C26H19N3O6 in C2, no. 5 was studied in ML-r2SCAN+rVV10 and HSE06, where its optical permittivity ε_opt equals 3.1.
A (001) slab of strontium titanium yttrium oxide Sr5Ti2Y2O5 in P4/nmm, no. 129 was studied in ML-DFT (r2SCAN), where its work function equals 2.5 eV.
Ac2Ba2GeS3 in Pmma, no. 51 was studied in ML-r2SCAN+rVV10, where its bulk modulus equals 53 GPa.
Within ML-r2SCAN+rVV10, amorphous Hf22P32Se46 (remark: a learned potential made the glass) is found to have a modulus of elasticity in tension of 38 GPa.
the cerium scandium oxide Ce2Sc2O7 in Fd-3m, no. 227 was studied in ML-DFT (r2SCAN), where its bulk modulus equals 179 GPa.
Within ML-DFT (r2SCAN), the calcium silver mercury oxide CaAg8Hg7O12 in R-3m, no. 166 is found to have a bulk modulus of 59 GPa.
Within an ML model of a learned potential, amorphous As75Ti25 oxynitride with 27% N is found to have a mass per unit volume of 4.1 g/cm3.
LiSbSe2 in Fd-3m, no. 227 was studied in ML-DFT (r2SCAN), where its clamped-ion permittivity ε∞ computed with the r2SCAN functional equals 12.
Within ML-r2SCAN with HSE06 band edges, Li incorporated on the Ca sublattice in calcium magnesium hafnium nitride CaMg3HfN4 in I41/a, no. 88 (in the growth regime where the defect forms most readily) (remark: further charges may be stable) is found to have a formation energy ΔEf with the Fermi level at the center of the bandgap of 1.1 eV.
amorphous 42SiO2–37PbO–21TiO2 (mol%) was studied in ML-r2SCAN with HSE06's shift (remark: a learned potential made the glass; this method failed a lab check), where its estimated Tauc gap equals 4.0 eV.
Within ML-HSE06 with spin–orbit coupling, the Ga0.125In0.875As/Al0.375In0.625P heterojunction (substrate: In0.875Ga0.125As(001)) (remark: this method failed a lab check) is found to have a valence band discontinuity ΔEv (positive if higher in In0.875Ga0.125As) of 0.3 eV.
a film of WGe2 on Si(110) was studied in ML-DFT (r2SCAN), where its interface energy E_int equals 0.9 J m-2.
V as a dilute alloying solute in bcc W was studied in ML-DFT (r2SCAN), where its ΔH_sol (elemental solute reference) equals -0.4 eV.
Within ML-hybrid DFT (HSE06), the potassium beryllium selenide K2Be21Se22 in P1, no. 1 is found to have an estimated VBM–CBM gap of 3.5 eV.
Mg3B2N4(110) surface in P42/nnm, no. 134 (from the bulk band edges) was studied in ML-hybrid DFT (HSE06), where its E_vac − E_VBM equals 5.0 eV.
Mn2As2O7(001) surface in C2, no. 5 was studied in an ML model of the study of adsorption in HSE06 (starting from r2SCAN's structures), where its H adsorption energy (HSE06) equals -0.2 eV.
amorphous 79TeO2–21SnO2 (mol%) was studied in ML-r2SCAN+rVV10 (remark: a learned potential made the glass), where its formation energy per atom equals -1.2 eV atom⁻¹.
SrCdH4 in Cmc21 was studied in ML-DFT (r2SCAN), where its shear modulus μ equals 20 GPa.
Y2V3Os9Al intermetallic in Imma, no. 74 was studied in ML-DFT (PBEsol), where its shear modulus μ equals 82 GPa.
amorphous P62Nb27B11 oxide was studied in ML-DFT (r2SCAN) (remark: a learned potential made the glass), where its static dielectric constant equals 9.
Within ML-r2SCAN+rVV10, Cu3TaSe4(100) with a CuTe(001) overlayer (remark: this method failed a lab check) is found to have a work of separation of 0.5 J m-2.
Within ML-r2SCAN, quasi-harmonic to first order, Mg2TmSi4B2N6 in P3m1, no. 156 is found to have a r²SCAN orientation-averaged coefficient of linear thermal expansion at room temperature of 5 ppm/°C.
Ti3Co3BO11 in Cccm was studied in ML-r2SCAN+U, where its bulk modulus equals 193 GPa.
In0.9375Ga0.0625As0.9375Sb0.0625/GaAs0.9375P0.0625 on GaSb(001) was studied in ML-HSE06 with spin–orbit coupling (remark: this method failed a lab check), where its valence band discontinuity ΔEv (positive if higher in In0.9375Ga0.0625As0.9375Sb0.0625) equals -0.2 eV.
A (010) slab of nickel rhenium nitride Ni3ReN8 in C2/m, no. 12 was studied in ML-RPBE, where its C adsorption energy (RPBE) equals 3.4 eV.
Within ML-r2SCAN with HSE06 band edges, a film of ZrGa2 on N-terminated diamond(111) (remark: this method failed a lab check) is found to have an n-SBH of 1.1 eV.
Within ML-DFT (r2SCAN), tellurium in nickel at 900 K is found to have a grain-boundary segregation free energy ΔG_seg of -0.9 eV.
Within ML-r2SCAN+rVV10, Fm-3m Ir(110) on I4/mmm La2BiO2(101) (remark: this method failed a lab check) is found to have a work of separation of 2.4 J m-2.
TiHfSr3GeO9 in P3m1, no. 156 was studied in ML-DFT (r2SCAN), where its effective mass of holes equals 2.0 m_0.
the rubidium uranium oxide Rb5UO6 in C2/m, no. 12 was studied in ML-hybrid DFT (HSE06), where its estimated VBM–CBM gap equals 3.4 eV.
Within ML-DFT (r2SCAN), amorphous As42S30Te28 (remark: a learned potential made the glass) is found to have a static dielectric constant of 16.
the Pt3Sn(111)–Ta-terminated TaN(0001) (ε-TaN structure) interface was studied in ML-r2SCAN+rVV10 (remark: this method failed a lab check), where its work of separation equals 5.3 J m-2.